Estimates, from a fitted model

Columns: ML-estimated energy gap [eV]; ML-estimated Debye temperature [kelvin]; ML-estimated hardness [HV]
Cs2ZnGe2.94Si0.06S8: 3.3, 204, 216
CuAgSn0.8HgBi0.2Se4: 0.65, 174, 128
AlRbCl4: 7.3, 166, 63
Eu0.8Sr0.2PdO3: 0.9, 386, 999
Ta0.4Nb0.6NO: 2.0, 541, 1502
Ag3NbRb2S5: 2.2, 171, 134
Na2Ag5PS6: 2.2, 187, 114
HoFe2O4: 0.44, 430, 722
CsP0.92F0.08S2: 2.9, 148, 94
Ba4Eu15As12Ir2O13: 0.51, 237, 446
Ca3BaF8: 10.9, 418, 179
NaTa0.1Nb0.9O3: 3.4, 477, 567
K2Tl2VAgS5: 1.6, 167, 96
CuAlSe1.3Te0.7: 2.3, 259, 302
CsBrO2F2 [Pca21]: 5.0, 154, 87
Pb3Ta2MgO9: 3.7, 327, 622